# Neural-network predictions for known or invented materials

Ag2HgSnS4 in Pmn21, Hg on Ag's site
functional: ML-r²SCAN with HSE06 band edges
remark: further charges may be stable
donor ionization energy (+/0): 0.0 eV

ZnO2 in Pa-3, F on O's site
functional: ML-HSE06 hybrid DFT
remark: further charges may be stable
donor ionization energy (+/0): 4.0 eV